Estimates, from a fitted model

For each compound: ML-estimated hardness [GPa]; ML-estimated volume per atom [Å³]
Cu3MgO9Ta2 is 8.9 11.22
BaGeIn2Se6 is 3.13 28.4
Ti0.96Zr0.04 is 2.17 17.84
Fe4Ga11 is 5.9 15.90
Al3H14Li5 is 2.84 9.55
Co0.97Ni0.03Ga is 4.66 11.92
O2YZr is 10.1 13.62